| formula | space group | theory | remark | estimated band gap [eV] |
|---|---|---|---|---|
| HfTiSe4 | P2/m | ML-HSE06 | - | 0.32 |
| LiZnRuGa | F-43m | ML-HSE06 | - | 0.00 |
| La3ThV4O12 | Pm | ML-HSE06 | - | 1.78 |
| Tl2GdOsO7 | Cmmm | ML-HSE06 | - | 0.94 |
| Al2(CN2)3 | R-3c | ML-HSEsol | - | 4.11 |
| VTe3 | Cmcm | ML-HSE06+D3 | - | 0.00 |
| BaCaThBiO6 | P212121 | ML-HSE06 | - | 2.25 |
| Ti3P2Se8 | P-3m1 | ML-HSE06 | - | 0.61 |
| Ca3Cr2O7 | I4/mmm | ML-HSE06 | - | 1.98 |
| Ti3NbO8 | C2/m | ML-HSE06 | - | 0.61 |
| BaAl2ThO6 | Cc | ML-HSE06 | - | 5.79 |
| Mn3GeIr2Se9 | P4mm | ML-HSE06 | - | 0.00 |
| KLi2Fe2SO4F7 | Amm2 | ML-HSE06 | - | 4.26 |
| Mg3ZnCd2H12 | Cmcm | ML-HSE06 | - | 3.41 |
| Ba7BeSi7Sn2N16 | P-1 | ML-DD-r2SCANH | - | 3.12 |
| NiEu2O2Cl2 | C2/m | ML-HSE06 | - | 1.75 |
| Hf(TeO3)2 | P21 | ML-HSE06 | - | 4.97 |
| SnCrO4 | P-1 | ML-GW (G₀W₀@r2SCAN) | - | 1.24 |
| Sm3IrO7 | Pm | ML-HSE06 | 4f levels left out | 1.54 |
| PRuRh | R3 | ML-HSE06 | - | 0.00 |
| CaMgTe2 | Pmmn | ML-HSE06 | - | 2.24 |
| K2VO2S | Cmcm | ML-HSE06 | - | 2.89 |
| Ge4Sn4B9As8N9 | P3m1 | ML-HSE06 | - | 1.04 |
| K2NaP | R3m | ML-HSE06 | - | 1.09 |
| In17Mo3PO36 | P1 | ML-HSE06 | - | 1.80 |
| Cs2Pt3SnTe6 | R-3m | ML-HSE06+D3 | - | 0.76 |
| NaLiBe3O4 | P-1 | ML-HSE06 | - | 7.21 |
| C22H22MgN8O6S2 | P-1 | ML-HSE06 | - | 3.55 |
| CuZnV2O7 | C2 | ML-HSE06 | - | 3.47 |
| C18H6Mg3O12 | P-1 | ML-HSE06 | - | 4.28 |
| Mg2Bi4SiI8 | P3m1 | ML-HSE06 | - | 1.03 |
| Ba3IrHf2O9 | P-3m1 | ML-HSE06 | - | 0.71 |